Machine-learning estimates, not calculations

* ZrTe(101̄0) (P6̄m2) on top of CdSnAs₂(110) (I4̄2d): surrogate r2SCAN+rVV10 (remark: this method failed a lab check: work of separation) interfacial work of separation 0.28 J m-2
* Nb₄AlC₃(0001) (P6₃/mmc) on top of AlAs(110) (F4̄3m): surrogate r2SCAN+rVV10 (remark: this method failed a lab check: work of separation) interfacial work of separation 2.7 J m-2
* HoMg(100) (Pm3̄m) on top of Li(110) (Im3̄m): surrogate r2SCAN+rVV10 interfacial work of separation 1.38 J m-2
* TaSi₂(101̄0) (P6₄22) on top of NaLuS₂(0001) (R3̄m): surrogate r2SCAN+rVV10 (remark: this method failed a lab check: work of separation) interfacial work of separation 1.13 J m-2
* SrAgP(0001) (P6₃/mmc) on top of C(111) (Fd3̄m): surrogate r2SCAN+rVV10 interfacial work of separation 2.42 J m-2
* Li₃N(101̄0) (P6/mmm) on top of CsAuCl₃(001) (I4/mmm): surrogate r2SCAN+rVV10 interfacial work of separation 0.61 J m-2
* SrMg₂As₂(101̄1) (P3̄m1) on top of KNdTe₂(101̄1) (R3̄m): surrogate r2SCAN+rVV10 interfacial work of separation 0.54 J m-2
* P-31m InSiTe3(0001) on Fm-3m HfO2(111): surrogate r2SCAN+rVV10 interfacial work of separation 0.3 J m-2
* SiO₂(101) (I4̄2d) on top of CaCd₂Sb₂(011̄1) (P3̄m1): surrogate r2SCAN+rVV10 interfacial work of separation 2.11 J m-2
* MgGeN₂(010) (Pna2₁) on top of CaZnF₄(001) (I4₁/a): surrogate r2SCAN+rVV10 interfacial work of separation 2.11 J m-2
* ZrRu(100) (Pm3̄m) on top of LuMg(110) (Pm3̄m): surrogate r2SCAN+rVV10 interfacial work of separation 4.44 J m-2
* P63/mmc NiSb(10-10) on Pm-3m ThTe(100): surrogate r2SCAN+rVV10 interfacial work of separation 3.05 J m-2
* S-terminated 211 MAX-type Ti₂SC(0001) covered by Pb(001): surrogate r2SCAN+rVV10 (remark: this method has passed no lab check, and failed one on pairs that react) interfacial work of separation 0.95 J m-2
* NbB₂(101̄1) (P6/mmm) on top of SrSn(010) (Cmcm): surrogate r2SCAN+rVV10 interfacial work of separation 1.23 J m-2
* BN(100) (F4̄3m) on top of SrSnO₃(010) (Pnma): surrogate r2SCAN+rVV10 interfacial work of separation 3.13 J m-2
* La(111) on MoSi-ended Mo3Si(001) (A15 structure): surrogate r2SCAN+rVV10 (remark: this method has passed no lab check, and failed one on pairs that react) interfacial work of separation 3.05 J m-2
* HoRh(111) (Pm3̄m) on top of Pd₃Sn(111) (Pm3̄m): surrogate r2SCAN+rVV10 interfacial work of separation 2.99 J m-2
* SiC(112̄0) (4H type) covered by Ta(110): surrogate r2SCAN+rVV10 (remark: this method failed its lab check) interfacial work of separation 4.25 J m-2
* ScAl₃(111) (Pm3̄m) on top of Pt(111) (Fm3̄m): surrogate r2SCAN+rVV10 interfacial work of separation 4.7 J m-2
* ZrH₂(101) (I4/mmm) on top of CaPtO₃(001) (Cmcm): surrogate r2SCAN+rVV10 (remark: this method failed a lab check: work of separation) interfacial work of separation 2.82 J m-2
* P63/mmc InGaO3(0001) on P63/mmc SrAgP(10-12): surrogate r2SCAN+rVV10 interfacial work of separation 1.92 J m-2
* Mg(0001) (P6₃/mmc) on top of MnPt(101) (P4/mmm): surrogate r2SCAN+rVV10 interfacial work of separation 2.51 J m-2
* Pm-3m Sc3InN(100) on Fm-3m NaBr(100): surrogate r2SCAN+rVV10 (remark: this method failed a lab check: work of separation) interfacial work of separation 0.46 J m-2
* Fm-3m ZrB12(110) on Pna21 MgSiN2(010): surrogate r2SCAN+rVV10 (remark: this method failed a lab check: work of separation) interfacial work of separation 3.08 J m-2
* Al(100) (Fm3̄m) on top of NiAl(110) (Pm3̄m): surrogate r2SCAN+rVV10 interfacial work of separation 2.85 J m-2
* Ti₂AlC(0001) (P6₃/mmc) on top of Sr₄As₂O(001) (I4/mmm): surrogate r2SCAN+rVV10 (remark: this method failed a lab check: work of separation) interfacial work of separation 1.35 J m-2
* CoSi₂(110) (Fm3̄m) on top of CuAu(110) (P4/mmm): surrogate r2SCAN+rVV10 interfacial work of separation 2.98 J m-2
* BeS(110) (F4̄3m) on top of MgMoO₄(010) (C2/m): surrogate r2SCAN+rVV10 interfacial work of separation 0.69 J m-2
* C40-type VSi₂(0001) covered by Ca(001): surrogate r2SCAN+rVV10 (remark: this method has passed no lab check, and failed one on pairs that react) interfacial work of separation 1.92 J m-2
* R32 Ni3Se2(10-11) on P-3m1 Ta2C(10-10): surrogate r2SCAN+rVV10 interfacial work of separation 3.6 J m-2
* lithiophosphate-type Li₃PO₄(010) covered by Ag(111): surrogate r2SCAN+rVV10 (remark: this method failed a lab check: a work of adhesion's change between two substrates) interfacial work of separation 0.53 J m-2
* Li₂S(110) (Fm3̄m) on top of NaCl(100) (Fm3̄m): surrogate r2SCAN+rVV10 interfacial work of separation 0.47 J m-2